Q: What does ML-r²SCAN give for triclinic Li2BeGeO4 (P1)?
A: The electron effective mass is 0.54 m_0.

Task: estimate the ML-r2SCAN+rVV10 result for monoclinic C11H21FO4 (P2_1).
Answer: electron effective mass 4.6 m_0